- Be2TeO (No. 122): ML-r2SCAN+rVV10 and r2SCAN Fröhlich α (electrons) 0.53
- MnTl3Bi3Se6S (P-1): ML-r2SCAN+rVV10 and r2SCAN Fröhlich α (electrons) 0.77